Surrogate-model predictions

ML-predicted r²SCAN+rVV10 run on orthorhombic Sr2PdO3 (001) with a rhombohedral Sr2NI (10-14) overlayer finished: work of separation = 0.89 J/m²
ML-predicted r²SCAN+rVV10 run on P6/mmm ThNi2(10-10) on I4/mmm VNi3(101) finished: work of separation = 5.2 J/m²
ML-predicted r²SCAN+rVV10 run on Pm-3m BaMoO3(111) on P4/mbm Nb3Si2(100) finished: work of separation = 3.31 J/m²
ML-predicted r²SCAN+rVV10 run on cubic Co3O4 (100) with a cubic RbGeI3 (100) overlayer finished: work of separation = 1.14 J/m²
ML-predicted r²SCAN+rVV10 run on tetragonal CaMoO4 (001) with a tetragonal Ir3Si (001) overlayer (remark: this method failed a lab check: work of separation) finished: work of separation = 1.22 J/m²
ML-predicted r²SCAN+rVV10 run on orthorhombic Sr2GeSe4 (100) with an orthorhombic ThSe2 (101) overlayer finished: work of separation = 0.45 J/m²
ML-predicted r²SCAN+rVV10 run on tetragonal Ni2B (110) with a hexagonal Os (10-10) overlayer finished: work of separation = 4.92 J/m²
ML-predicted r²SCAN+rVV10 run on cubic Fe (110) with a tetragonal Nb4N5 (100) overlayer finished: work of separation = 2.78 J/m²
ML-predicted r²SCAN+rVV10 run on Cmcm TiSi2(021) on Pm-3m TmMg(110) finished: work of separation = 2.83 J/m²
ML-predicted r²SCAN+rVV10 run on tetragonal ZnGa2S4 (100) with a tetragonal ZrS (001) overlayer (remark: this method failed a lab check: work of separation) finished: work of separation = 0.8 J/m²
ML-predicted r²SCAN+rVV10 run on cubic ZrN (100) with a cubic TiW (110) [bcc (110)] overlayer finished: work of separation = 2.7 J/m²
ML-predicted r²SCAN+rVV10 run on P-6m2 WN(10-10) on Pm-3m RuAl(111) finished: work of separation = 3.29 J/m²
ML-predicted r²SCAN+rVV10 run on hexagonal ScTe (10-11) with a hexagonal WN (10-10) overlayer finished: work of separation = 2.01 J/m²
ML-predicted r²SCAN+rVV10 run on tetragonal HfH2 (101) with a cubic Pd (100) overlayer finished: work of separation = 4.03 J/m²
ML-predicted r²SCAN+rVV10 run on R-3m PtCoO2(01-12) on P21/m ZrTe3(001) finished: work of separation = 0.87 J/m²
ML-predicted r²SCAN+rVV10 run on cubic Ca3PN (100) with a TiSi2 (111) [Fddd] overlayer (remark: this method failed a lab check: work of separation) finished: work of separation = 1.87 J/m²
ML-predicted r²SCAN+rVV10 run on tetragonal CuAlS2 (110) with a cubic SnTe (100) overlayer finished: work of separation = 0.48 J/m²
ML-predicted r²SCAN+rVV10 run on cubic CdSe (110) with a rhombohedral CuInO2 (01-12) overlayer finished: work of separation = 0.94 J/m²
ML-predicted r²SCAN+rVV10 run on hexagonal Sc2O2S (0001) with a rhombohedral GaGeTe (0001) overlayer finished: work of separation = 0.26 J/m²
ML-predicted r²SCAN+rVV10 run on cubic Ag (111) with a cubic Co2MnAl (100) overlayer finished: work of separation = 2.77 J/m²
ML-predicted r²SCAN+rVV10 run on C2/m TaSb2(20-1) on P3121 Te(10-10) (remark: this method failed a lab check: work of separation) finished: work of separation = 0.52 J/m²
ML-predicted r²SCAN+rVV10 run on cubic CuI (100) with a tetragonal OsAl2 (001) overlayer finished: work of separation = 1.18 J/m²
ML-predicted r²SCAN+rVV10 run on cubic DyNiSb (110) with an orthorhombic NdRhO3 (100) overlayer finished: work of separation = 2.78 J/m²
ML-predicted r²SCAN+rVV10 run on Fm-3m NbC(100) on P42/mnm MgF2(110) (remark: this method failed a lab check: work of separation) finished: work of separation = 0.8 J/m²